Wherever a method is named below, the value is a machine-learned estimate of what it would give, not a calculation or measurement. Some random noise has been added.

What does surrogate HSE06 give for the pair binding strength (energy by which the neutral pair lies below its separate neutral constituents) of a pair of adjacent defects in Si (Fd-3m) comprising a single Al atom replacing Si and Ti on a host lattice site? 0.4 eV.
Next is a substitutional B atom at the boundary between Ge(001) and a film of ScPt3 (remark: an idealized interface), where surrogate r2SCAN puts the interface segregation energy (lowest-energy interface site minus semiconductor bulk site) at about 0.0 eV.
The binding energy (energy released when two neutral defects form a neutral pair) for S on the O sublattice adjacent to the O interstitial in ZnO, according to surrogate HSE06, is 0.0 eV.
For the Al-on-Si substitution sitting between the amorphous Ga0.9Al0.1O1.5 film and the Si(001) surface (remark: an idealized interface; a learned potential made the glass), we find the surrogate r2SCAN segregation energy (dopant energy at the best interface site minus that inside the semiconductor) to be -1.2 eV.
We report the surrogate r2SCAN+rVV10 interfacial work of separation for a layer of W(110) on a substrate of LaAlO3(10-14) (rhombohedral perovskite structure) with 9.9 Mg atoms per square nanometre sandwiched between them (remark: this method failed a lab check: a work of adhesion's change between two substrates) as 2.1 J/m2.
The surrogate HSE06 value of the pair dissociation energy (energy needed to split the neutral pair into isolated neutral defects) for the nearest-neighbour configuration of a single Hf interstitial and an extra vanadium atom between lattice sites in silicon is about 1.1 eV.
In this work, the relaxed separation work (lower of the values for leaving the impurity on the film or on the substrate) for an interface holding 11.7 atoms/nm² of N between Al3Sc(111) and rutile-type IrO2(110) (remark: not checked against measurements) at the surrogate r2SCAN level is 3.63 J/m².
For the segregation energy (minimum dopant energy over interface sites minus its energy within the semiconductor) for one Au atom in an interstitial position placed at the amorphous Al2Hf2O7-on-Si(001) interface (remark: an idealized interface; a learned potential made the glass), the surrogate r2SCAN value is about -0.9 eV.
Applied to Mo at an interstitial site bound to the dopant-decorated vacancy Se2V in Si (Fd-3m), surrogate HSE06 gives the incremental binding energy (separate cluster and interstitial minus the combined complex, all neutral) as 2.0 eV.
The interface segregation energy (referenced to the dopant inside the semiconductor, negative if the best interface site attracts it) that surrogate r2SCAN assigns to the Zn-on-Si substitution at an interface site in the Ni3Ge/Si(001) stack (remark: an idealized interface) is about -2.0 eV.
Evaluating the dopant segregation energy for an interstitial S atom at the boundary between Si(001) and a film of alpha-FeSi2 (remark: an idealized interface) with surrogate r2SCAN gives -2.46 eV.
Question: For an overlayer of CuAu(101) on SiC(11-20) (4H structure) with H impurities at 6.5e14 cm⁻² at the buried interface (remark: this method failed its lab check), what is the relaxed work of separation (cost per unit area of detaching the film, with the impurity on the more favourable face) in surrogate r2SCAN+rVV10? Answer: about 1.62 J/m².
The pair binding strength (energy by which the neutral pair lies below its separate neutral constituents) that surrogate HSE06 assigns to zinc-blende CdTe with Na at an interstitial site sitting right next to the Bi_Te substitutional defect is about 1.75 eV.
The surrogate r2SCAN data give the relaxed separation energy per unit area for the Al(001)/TaSi2(11-21) (C40 structure) interface with C at 6.1 atoms per nm² (remark: not checked against measurements) as 1.8 J/m2.
Here the pair binding energy (energy of the isolated neutral defects minus that of the neutral pair) for litharge-type SnO containing P at a site normally held by Sn and La on the Sn sublattice as nearest neighbours is given by surrogate HSE06 as 0.8 eV.
